Estimated by a model fitted to DFT

crystal & method & remark & result \\
\hline
rhombohedral NiCl2(0001) covered by tetragonal Ti5Te4(110) & ML-r2SCAN+rVV10 & this method failed a lab check: work of separation & work of separation (WoS) 0.3 J m⁻² \\
tetragonal Ta2B(001) covered by cubic MgCu2(111) & ML-r2SCAN+rVV10 & - & work of separation (WoS) 3.76 J m⁻² \\
rhombohedral Sr2NI(10-14) covered by cubic Ir3Ge7(110) & ML-r2SCAN+rVV10 & this method failed a lab check: work of separation & work of separation (WoS) 0.99 J m⁻² \\
interface between Ce(111) and Nb2O5(110) & ML-r2SCAN+rVV10 & this method failed a lab check: a work of adhesion's change between two substrates & interfacial cleavage energy 2.66 J m⁻² \\
tetragonal CaHI(001) covered by orthorhombic Sb2Se3(100) & ML-r2SCAN+rVV10 & - & work of separation (WoS) 0.17 J m⁻² \\
hexagonal LaZn5(11-21) covered by cubic ThGe(100) & ML-r2SCAN+rVV10 & - & work of separation (WoS) 1.87 J m⁻² \\
tetragonal W2B(001) covered by cubic LaPb3(100) & ML-r2SCAN+rVV10 & - & work of separation (WoS) 2.6 J m⁻² \\
monoclinic ScTaO4(110) covered by rhombohedral NaTmS2(0001) & ML-r2SCAN+rVV10 & - & work of separation (WoS) 0.56 J m⁻² \\
tetragonal Ti2N(110) covered by rhombohedral Y2C(0001) & ML-r2SCAN+rVV10 & - & work of separation (WoS) 2.24 J m⁻² \\
cubic GeTe(110) covered by hexagonal BeO(11-20) & ML-r2SCAN+rVV10 & - & work of separation (WoS) 0.28 J m⁻² \\
orthorhombic KO(110) covered by rhombohedral NaHoS2(10-14) & ML-r2SCAN+rVV10 & - & work of separation (WoS) 0.68 J m⁻² \\
monoclinic Cu2SiS3(010) covered by orthorhombic TaB(010) & ML-r2SCAN+rVV10 & this method failed a lab check: work of separation & work of separation (WoS) 3.19 J m⁻² \\